Rough figures, taken from calculations and perturbed at random.

The electron barrier from the lower sheet into the upper for a molybdenum trioxide/platinum dioxide van der Waals heterostructure, according to approximate r²SCAN+rVV10 with HSE06 band edges, is about -1.8 eV.
For a W0.5Mo0.5Te2/WSSe van der Waals heterostructure, the electron barrier from the lower sheet into the upper expected from approximate r²SCAN+rVV10 with HSE06 band edges is about 0.0 eV.
[approximate r²SCAN+rVV10 with HSE06 band edges] The electron barrier from the lower sheet into the upper for a magnesium thioaluminate/PtTeSe van der Waals heterostructure is about 1.79 eV.
Property: electron barrier from the lower sheet into the upper; system: Mo0.25W0.75Se2 on HfS2; approximate r²SCAN+rVV10 with HSE06 band edges value: about 1.3 eV.
We report the approximate r²SCAN+rVV10 with HSE06 band edges electron barrier from the lower sheet into the upper for a WSSe/PtSeTe van der Waals heterostructure as about 0.14 eV.
We consider a PtTeSe/PtSeTe van der Waals heterostructure, for which the approximate r²SCAN+rVV10 with HSE06 band edges electron barrier from the lower sheet into the upper is -0.5 eV.
Our approximate r²SCAN+rVV10 with HSE06 band edges estimate of the electron barrier from the lower sheet into the upper for a phosphorene/PbFI van der Waals heterostructure is about 0.95 eV.
The short answer is that the approximate r²SCAN+rVV10 with HSE06 band edges electron barrier from the lower sheet into the upper for WSTe on MoSSe is 0.38 eV.
For the electron barrier from the lower sheet into the upper for a copper tungsten sulfide/indium monoselenide van der Waals heterostructure, the approximate r²SCAN+rVV10 with HSE06 band edges value is 0.6 eV.
Estimated electron barrier from the lower sheet into the upper for a tungsten sulfoselenide/molybdenum disulfide van der Waals heterostructure (approximate r²SCAN+rVV10 with HSE06 band edges): 0.24 eV.
Evaluating the electron barrier from the lower sheet into the upper for a GeBi2Te4/platinum disulfide van der Waals heterostructure with approximate r²SCAN+rVV10 with HSE06 band edges gives -0.61 eV.
The value we adopt for the approximate r²SCAN+rVV10 with HSE06 band edges electron barrier from the lower sheet into the upper of an indium oxychloride/WSi2N4 van der Waals heterostructure is about -1.72 eV.
With exchange and correlation described by approximate r²SCAN+rVV10 with HSE06 band edges, the electron barrier from the lower sheet into the upper for a tungsten diselenide/WSi2N4 van der Waals heterostructure is -0.18 eV.
In the case of a molybdenum diselenide/zirconium disulfide van der Waals heterostructure, the electron barrier from the lower sheet into the upper from approximate r²SCAN+rVV10 with HSE06 band edges is 1.19 eV.
Note on SnSb2Te4 on InSe: electron barrier from the lower sheet into the upper with approximate r²SCAN+rVV10 with HSE06 band edges is about -0.41 eV.
For the electron barrier from the lower sheet into the upper of SnSe2 on ZrSe2, approximate r²SCAN+rVV10 with HSE06 band edges yields -0.4 eV.
Property: electron barrier from the lower sheet into the upper; system: PdS2 on CdI2; approximate r²SCAN+rVV10 with HSE06 band edges value: 0.3 eV.
Approximate r²SCAN+rVV10 with HSE06 band edges puts the electron barrier from the lower sheet into the upper for a lead iodide/gallium selenide van der Waals heterostructure at -1.1 eV.
